Output of a DFT surrogate for known or invented materials (not first-principles results).

ML-r2SCAN+U run on orthorhombic Ac2O3 (space group Cmcm) finished: ΔEf = -3.59 eV per atom
ML-DFT-r2SCAN run on rhombohedral ErAl3Y4O12 (space group R32), T = 300 K finished: lattice thermal conductivity κl in the absence of isotopic disorder = 3.4 W m⁻¹ K⁻¹
ML-DFT-r2SCAN run on Hf4C3Cl2 (space group P-3m1) finished: intrinsic resistivity at 300 K = 50 μΩ·cm
ML-DFT-r2SCAN run on tetragonal ZnBeCo2 (space group P4/mmm) finished: intrinsic resistivity at 300 K = 10.3 μΩ·cm
ML-r2SCAN+rVV10 run on (010) monoclinic HfCuF7 surface (space group P21) finished: surface energy = 0.65 J/m2
ML-DFT-r2SCAN run on hexagonal AuNb4C2S (space group P-6m2) finished: modulus of rigidity = 94 GPa
ML-DFT-r2SCAN run on (0001) rhombohedral GaIn7O12 surface (space group R-3) finished: ionization potential = 6.58 eV
ML-r2SCAN+U run on orthorhombic RuNiSbO6 (space group Cmmm) finished: estimated band gap = 0.69 eV